# Properties predicted by machine learning for materials that may not exist

melt-quenched amorphous Se0.6Ge0.23Te0.17
functional: ML-r2SCAN+D3
remark: a learned potential made the glass
predicted electronic gap not counting tail states: 1.5 eV

(20-21)-oriented Pd7Ta surface (P-6m2, No. 187)
functional: ML-DFT (r2SCAN)
surface energy γ: 1.8 J m-2